Estimates, from a fitted model

For each compound: ML-estimated static relative permittivity; ML-estimated bandgap [eV]; ML-estimated Debye temperature [K]; ML-estimated volume per atom [Å³ per atom]; ML-estimated coefficient of thermal conductivity [W m⁻¹ K⁻¹]
MgCuPdO₄ | 11.1, 1.4, 450, 10.66, 5.2
Sr₂ZnSeO₆ | 15.0, 3.8, 420, 12.02, 2.4
Fe₂.₈Zr₀.₂O₄ | 24.0, 1.4, 520, 10.44, 5.3
NiTe0.95W0.05O4 | 10.5, 2.8, 510, 10.82, 9
As3RuO6 | 9.5, 1.6, 280, 14.36, 3.3
HoLuO₃ | 19.0, 5.9, 400, 13.66, 3.2
NdGaS3 | 17.5, 2.3, 300, 21.4, 1.3
Fe0.15Cr0.85HO2 | 13.4, 2.4, 660, 8.22, 5.7
Fm-3m Cs0.2Rb0.8I | 5.1, 5.7, 110, 50.4, 1.2
Sr5Ta2BeV4O21 | 12.5, 2.9, 380, 14.11, 1.5
Gd2ScCoO6 | 20.1, 2.6, 470, 11.74, 2.6
Er2Si3SeO8 | 8.6, 4.7, 430, 14.06, 3.2
SrW0.93Mo0.07O4 | 9.0, 4.6, 320, 14.48, 2.9
TaBPdO6 | 14.3, 2.0, 440, 11.15, 10
Pr2MgSnO6 | 18.5, 4.7, 460, 12.71, 3.5
Al₀.₇₃In₀.₂₇N | 9.8, 3.9, 680, 11.60, 20
Gd₂MnCoN₆ | 19.8, 1.0, 390, 12.13, 5.8
SmHfTaO₆ (Pnma, No. 62) | 29.2, 4.2, 440, 12.87, 2.6
Dy3In5O12 | 12.3, 3.6, 420, 13.47, 6.5
Cd₆Te₃MoSe₆ | 10.8, 1.5, 160, 29.3, 0.9
La₂Tc₂O₇ | 23.7, 1.2, 440, 12.89, 3.5